All results below come from a machine-learned surrogate that estimates what the named method would give; none is a calculation or measurement. Some random noise has been added.

The surrogate r2SCAN data give the dopant segregation energy (best interface site relative to the semiconductor interior, negative if the interface is preferred) for Bi on the Si sublattice sitting between the Nb3Ga (relaxed from COD 1522559) film and the Si(111) surface (remark: an idealized interface) as -1.17 eV.
Entry for the interface between Re(0001) and molybdenum disilicide-type MoSi2(001) containing a sheet density of 7.0e14 Zr atoms per cm² (remark: this method has passed no lab check, and failed one on pairs that react): surrogate r2SCAN+rVV10 interfacial work of separation = about 3.6 J/m2.
As for interstitial Cr at the junction of NiSi and SiGe(001) (remark: an idealized interface), the segregation energy per dopant atom with surrogate r2SCAN comes out at -2.20 eV.
Applied to Ni substituting for Si and the Ta_Si substitutional defect in adjacent positions in the SiGe (F-43m) lattice, surrogate HSE06 gives the defect binding energy (pair and separate parts all uncharged, positive means bound) as 2.17 eV.
The short answer is that the surrogate r2SCAN+rVV10 work of separation (relaxed, with the impurity staying on whichever surface gives the lower energy) for the In(101)-on-FeB-type TiSi(001) interface carrying Cl at a coverage of 0.92 ML (remark: this method has passed no lab check, and failed one on pairs that react) is 0.8 J/m².
The short answer is that the surrogate HSE06 binding energy (energy released when two neutral defects form a neutral pair) for the nearest-neighbour pair of Zr at an interstitial site and a substitutional Sr atom in Si is about 3.11 eV.
Estimated interstitial detachment energy (cost of moving the added interstitial far from the cluster, all species neutral) for interstitial Ta added to a complex of one vacancy and three Mg on adjoining lattice sites in silicon (surrogate HSE06): 2.4 eV.
Estimated incremental binding energy (separate cluster and interstitial minus the combined complex, all neutral) for the defect in germanium made by adding a single Ta interstitial to the vacancy-centred P4V cluster (surrogate HSE06): 3.0 eV.
For the association energy (energy released on pairing, with all species neutral) of a complex of F on the O sublattice and a vacant Ti site at nearest-neighbour separation in tetragonal SrTiO3, surrogate HSE06 yields 3.91 eV.
The surrogate HSE06 prediction for the neutral-pair binding energy of a pair of adjacent defects in Si3N4 (P63/m) comprising the La-on-Si substitution and the Ta-on-Si substitution is about 4.2 eV.
The entry for the Ru_i defect sitting between the NiSb film and the Si(001) surface (remark: an idealized interface) records the surrogate r2SCAN best-site segregation energy as -2.8 eV.
Going by surrogate r2SCAN, the interface segregation energy for substitutional Zn on the Si site in the interfacial region of Mo/Si(110) (remark: an idealized interface) should be about -1.8 eV.
The short answer is that the surrogate HSE06 binding energy for the Bi-on-Ge substitution and Pt occupying one Si site in adjacent positions in the SiGe lattice (remark: all defects neutral) is 1.19 eV.
Result for the Pd(001)/HfO2(-111) (baddeleyite structure) stack with S at a coverage of 0.89 ML between the layers (remark: this method failed a lab check: a work of adhesion's change between two substrates), surrogate r2SCAN+rVV10 level, interfacial work of separation: about 0.4 J/m2.
Density functional theory with surrogate r2SCAN+rVV10 puts the relaxed work of separation (impurity left on the energetically preferred surface) for W(110) in contact with anti-CdI2-type Nb2C(0001) across an interface containing F impurities at 1.2e15 cm⁻² (remark: this method has passed no lab check, and failed one on pairs that react) at 0.5 J/m2.
